Surrogate-model predictions

At the ML-estimated r²SCAN+rVV10 level, AlAs(111)B (F-43m) covered by NiGe(101) (Pnma) (remark: this method failed a lab check: work of separation) shows a work of separation of 1.76 J/m^2.
According to ML-estimated r²SCAN+rVV10, Cmce Ga(100) on Pnma SnS(100) (remark: this method failed a lab check: work of separation) has a work of separation of 0.56 J/m^2.
At the ML-estimated r²SCAN+rVV10 level, KNbO3(010) (Amm2) covered by PrOCl(001) (P4/nmm) shows a work of separation of 0.72 J/m^2.
According to ML-estimated r²SCAN+rVV10, Fm-3m Cu(111) on P-3m1 MgI2(0001) (remark: this method failed a lab check: work of separation) has a work of separation of 0.34 J/m^2.